Estimates from a network trained on simulations for possibly hypothetical materials

[ML-r2SCAN+rVV10] double-layer MnO (remark: this method failed a lab check): work of separation = 0.43 J/m2
[ML-r2SCAN+rVV10] double-layer TaReTe4 (remark: this method failed a lab check): work of separation = 0.35 J/m2
[ML-r2SCAN+rVV10] double-layer FeGaTe3 (remark: this method failed a lab check): work of separation = 0.29 J/m2
[ML-r2SCAN+rVV10] double-layer GeBi2Te4 (remark: this method failed a lab check): work of separation = 0.31 J/m2
[ML-r2SCAN+rVV10] bilayer Li2Sn(OH)6 (remark: this method failed a lab check): work of separation = 0.46 J/m2
[ML-r2SCAN+rVV10] double-layer Sn2Sb2Se5 (remark: this method failed a lab check): work of separation = 0.32 J/m2
[ML-r2SCAN+rVV10] double-layer TaIrTe4 (remark: this method failed a lab check): work of separation = 0.35 J/m2
[ML-r2SCAN+rVV10] double-layer NbOsTe4 (remark: this method failed a lab check): work of separation = 0.37 J/m2